# Neural-network predictions for real and hypothetical materials

ML-r2SCAN run on Y₂La₃Ba₁₅ (P6̄m2, #187), (112̄1) surface plane finished: surface energy = 0.39 J/m²
ML-r2SCAN run on Hf₁₆Si₃ (Fddd, #70), (010) surface plane finished: work function = 3.74 eV
ML-r2SCAN run on KSnTiTaO6 (P-1) finished: estimated band gap = 2.31 eV
ML-r²SCAN+rVV10 with HSE06 band edges run on monolayer PdS2 on PdBi2 (remark: this method failed a lab check) finished: electron barrier = 0.40 eV
ML-r²SCAN+U run on NdCr(PO4)2 (P-3m1) finished: hole mass = 4.4 m_e
ML-r²SCAN+rVV10 run on film of bismuth(0001) on TiAl-terminated Ti₃AlN(001) (antiperovskite structure) (remark: this method failed a lab check) finished: work of separation = 1.28 J/m²
ML-PBEsol run on PMn₆In₆ (P6/mmm, #191) finished: resistivity at 300 K = 67 μΩ cm
ML-HSE06 + SOC run on ZnSe0.875Te0.125/In0.8125Ga0.1875As0.25P0.75 on GaAs(110) (remark: this method failed a lab check) finished: hole barrier from the first layer into the second = -0.53 eV
ML-r²SCAN+rVV10 run on In20H24S2O10 (P-1) finished: energy of formation = -0.58 eV per atom
ML-r²SCAN with HSE06 band edges run on Y₂GeO₅ (C2/c, #15), missing germanium atom (remark: further charges may be stable) finished: transition level above valence band (+1/0) = 2.04 eV
ML-r2SCAN run on Mg₂₄Sb₇N₉ (P222₁, #17), neutral missing nitrogen atom, N-rich chemical potentials finished: defect formation energy = 3.43 eV
ML-r²SCAN+rVV10 with HSE06 band edges run on film of thallium(0001) on vanadium pentoxide (001) (shcherbinaite structure) finished: electron barrier = 0.54 eV
ML-r2SCAN run on Cu₄Ni₃Ge₄ (P4̄3m, #215) finished: estimated band gap = 0.00 eV
ML-G0W0 with spin-orbit coupling run on Zn₄SiSe₆ (Cc, #9) finished: estimated band gap = 2.77 eV
ML-r²SCAN+U run on MoGaNa₂F₈ (Cmmm, #65) finished: shear modulus = 23.3 GPa
ML-r2SCAN run on YRh4In6 (I-42m) finished: plasma frequency = 2.58 eV
ML-r²SCAN+rVV10 with HSE06 band edges run on GaAgSe₂ (I4̄2d, #122), gallium-on-silver antisite defect, at the allowed chemical potentials that minimize its formation energy (remark: further charges may be stable) finished: formation energy with Fermi level in mid gap = 1.00 eV
ML-r²SCAN+rVV10 with HSE06 band edges run on Sc₂Mg₂Te₅ (P1̄, #2), vanadium at the tellurium position, at the allowed chemical potentials that minimize its formation energy (remark: further charges may be stable) finished: formation energy with Fermi level in mid gap = 2.26 eV
ML-r²SCAN with HSE06 band edges run on CaPb₃ deposited on aluminum nitride (101̄0) (remark: this method failed a lab check) finished: electron barrier = 2.49 eV
ML-r2SCAN run on InTiRu₂ (Fm3̄m, #225), Ru–Ti antisite pair, charge: 0 finished: energy to exchange two nearby atoms = 1.21 eV
ML-r²SCAN+rVV10 with HSE06 band edges run on strontium fluoride (110) on a thallium hexachloroplatinate (111) substrate finished: valence offset (film less substrate) = -1.58 eV
ML-HSE06+D3 run on Zn₅S₅H₂BrCl (Cm, #8) finished: estimated band gap = 3.67 eV
ML-r2SCAN run on MgTiTa2O8 (P2), (110) surface finished: surface energy = 1.26 J/m²
ML-HSE06 run on InBa₄I₂N₂Cl₅ (P1, #1) finished: estimated band gap = 3.43 eV